Formula  Symmetry  Functional  Ionic permittivity
indium bromide (InBr₂)  #194  ML-r2SCAN+rVV10 and HSE06  4.4
potassium lithium uranium oxide (KLiU₂O₆)  #2  ML-r2SCAN+U and HSE06  12
calcium lanthanum titanium oxide (CaLa₂TiO₆)  #148  ML-DFT-r2SCAN  37
Sr₃Ni₃Sb₂N₂  #2  ML-r2SCAN and r2SCAN+rVV10  6
PbBe₃₅(CN₂)₃₆  #121  ML-DFT-r2SCAN  3.5
CoSbO₄  #109  ML-DFT-r2SCAN  12
SrCdB₂O₅  #5  ML-DFT-r2SCAN  6
C₁₂H₆Br₄O₄S  #15  ML-r2SCAN and r2SCAN+rVV10  1.0
Rb₂Al₂O(PO₄)₂  #2  ML-DFT-r2SCAN  3.6
HoVO4  I41/a  ML-DFT-r2SCAN  11
RbLiO  I4/mmm  ML-r2SCAN and r2SCAN+rVV10  6
V2MoRh2WO12  P1  ML-r2SCAN+U and HSE06  17
barium palladium fluoride (BaPdF₄)  #127  ML-r2SCAN and r2SCAN+rVV10  4.4
MgMn₆Al₄H₂O₁₈  #2  ML-r2SCAN+U and HSE06  7
Rb2NaInF6  Fm-3m  ML-DFT-r2SCAN  4.6
NiReO4  Cmcm  ML-r2SCAN+U and HSE06  3.5
CsAl(NH₂)₄  #85  ML-r2SCAN and r2SCAN+rVV10  5
platinum zinc fluoride (PtZnF₆)  #2  ML-r2SCAN and HSE06  2.6
Mg2GeTe4  Pnma  ML-DFT-r2SCAN  5
HgZn4Te5  R3m  ML-r2SCAN and r2SCAN+rVV10  3.4
rubidium zinc hydride (RbZnH₃)  #194  ML-DFT-r2SCAN  4.1
BaScAgTe₂S  #63  ML-r2SCAN and r2SCAN+rVV10  11
Na₉ZnFe₁₀Se₁₂S₈  #82  ML-r2SCAN and r2SCAN+rVV10  3.7
Rb2Mg5Sn2Te7Se  P3m1  ML-r2SCAN and r2SCAN+rVV10  8
bismuth copper ruthenium oxide (Bi₂CuRuO₆)  #14  ML-DFT-r2SCAN  42
C₁₀H₁₆BeCl₂O₄Se₄  #2  ML-r2SCAN and r2SCAN+rVV10  1.0
Bi5At9Br6  Cmmm  ML-r2SCAN and r2SCAN+rVV10  13
Ni13VO16  P4/mmm  ML-r2SCAN+U and HSE06  7
BaLaAgTe3  Cmcm  ML-r2SCAN and r2SCAN+rVV10  7
CaCO3·6H2O  C2/c  ML-DFT-r2SCAN  3.6
PbNi(SO₄)₂  #12  ML-r2SCAN+U and HSE06  11
SrAgSeF  #129  ML-DFT-r2SCAN  11